Estimated by a model fitted to DFT

formula & method & remark & W$_{sep}$ [J m-2] \\
\hline
film of hexagonal Hf$_{5}$Ge$_{3}$(10$\bar{1}$0) on orthorhombic CaZrO$_{3}$(100) & ML-estimated r2SCAN+rVV10 & this method failed a lab check: work of separation & 2.44 \\
film of tetragonal ZrH$_{2}$(101) on orthorhombic YGe(010) & ML-estimated r2SCAN+rVV10 & - & 2 \\
film of cubic K(111) on hexagonal Be(0001) & ML-estimated r2SCAN+rVV10 & - & 1.18 \\
film of cubic LaPt$_{2}$(111) on hexagonal Sc$_{2}$O$_{2}$S(0001) & ML-estimated r2SCAN+rVV10 & this method failed a lab check: work of separation & 1.31 \\
Pnma MoGe2(101) on Pnma Pt2Ge3(100) & ML-estimated r2SCAN+rVV10 & - & 2.64 \\
film of cubic TiRe(100) on tetragonal CuAl$_{2}$(101) & ML-estimated r2SCAN+rVV10 & - & 4.56 \\
P4/mmm MnPt(110) on P-421m BaTe3(101) & ML-estimated r2SCAN+rVV10 & this method failed a lab check: work of separation & 1.73 \\
film of hexagonal ThNi$_{2}$(10$\bar{1}$0) on tetragonal Co$_{2}$B(110) & ML-estimated r2SCAN+rVV10 & - & 4.56 \\